Estimates from a network trained on simulations for real and hypothetical materials.

Q: What does ML-r²SCAN give for the Fe-Co-Cu-In compound FeCoCuIn in F4̄3m, cubic?
A: The permittivity at 633 nm (ε1) is -4.8.

Q: What does ML-r²SCAN give for Ba₃CaLa₄Zn₉Fe in C222, orthorhombic?
A: The permittivity at 633 nm (ε1) is -5.6.

Task: estimate the ML-r²SCAN result for the Ag-Au compound Ag₅Au₂ in P1̄, triclinic.
Answer: permittivity at 633 nm (ε1) -16.0

Task: estimate the ML-r²SCAN result for Ta5Nb7 in Cmmm.
Answer: permittivity at 633 nm (ε1) -2.3

Q: What does ML-r²SCAN give for the Hf-Zr-V compound Hf₃ZrV₈ in P3m1, trigonal?
A: The permittivity at 633 nm (ε1) is 0.1.

Q: What does ML-r²SCAN give for Sr2La3Zn2AsN9 in Cmcm?
A: The permittivity at 633 nm (ε1) is 4.6.

Q: What does ML-r²SCAN give for MgTc2Ga2 in P4/mbm?
A: The permittivity at 633 nm (ε1) is 6.0.

Task: estimate the ML-r²SCAN result for HfZrNi₂Mo₂C₅ in I4/mmm, tetragonal.
Answer: permittivity at 633 nm (ε1) 1.9